# Neural-network predictions (not first-principles results)

GaCuTe2(001) surface (#122), from the bulk band edges by ML-HSE06 => VBM depth below vacuum 4.96 eV
Ba7SrCa7MgF32 (P-3m1) by ML-r2SCAN+U => average electron effective mass 0.62 m_0
TaIr3(110) deposited on Ca2AsI(0001) by ML-r2SCAN+rVV10 with HSE06 band edges (remark: this method failed a lab check) => ΦBn 1.24 eV
CrMnCu14O16 (#47) by ML-r2SCAN+U and HSE06 => high-frequency dielectric constant 5.88
Cd2ZnSe2S (Imm2) by ML-r2SCAN+rVV10 => average electron effective mass 0.130 m_0
WS2 (R32), (0001) surface by ML-r2SCAN+D4 => VBM depth below vacuum 5.60 eV
Pt7ScCa2Ge3(116) surface (#119) by ML-r²SCAN => hydrogen adsorption energy calculated with the r²SCAN functional -0.65 eV
CaScBWO7 (Pnna) by ML-PBE0 => estimated band gap 5.73 eV
AuFrSiS3 (#12) by ML-r2SCAN+rVV10 => E_f -0.89 eV/atom
Zr2PdGe (Pmc21) by ML-r²SCAN => plasma frequency ωp 2.74 eV
K–GaP(001) interface by ML-r²SCAN => interfacial energy 0.06 J/m2
GaAu5Ag6 (#71) by ML-r²SCAN => plasma frequency ωp 7.35 eV
non-crystalline Ga7Sb29Se64 by ML-r2SCAN+rVV10 (remark: a learned potential made the glass) => ΔE_form -0.21 eV/atom
Y2Co4Ni18Sn6B7 (C2/m), (001) surface by ML-r2SCAN+rVV10 => workfunction 4.48 eV
C4H7O3Br (#7) by ML-r2SCAN+rVV10 => hole effective mass mp* 6.6 m_0
NbH2–ZnTe(001) interface by ML-r2SCAN with HSE06 band edges (remark: this method failed a lab check) => ΦBn 1.08 eV